Estimated by a model fitted to DFT

Q: What does ML-estimated HSE06 give for Al on Si's site next to Sc on C's site in 3C-SiC (remark: shallow levels aren't counted)?
A: The transition level above valence band (+1/0) is 1.07 eV.